{"formula": "P-43m Cu3VS4(110) on Pnma Sr3GeO(100)", "xc": "ML-r2SCAN+rVV10", "remark": "this method failed a lab check", "W_sep [J/m^2]": 1.59}
{"formula": "P4/nmm BaZrN2(001) on P-6m2 GaSe(0001)", "xc": "ML-r2SCAN+rVV10", "remark": "this method failed a lab check", "W_sep [J/m^2]": 0.38}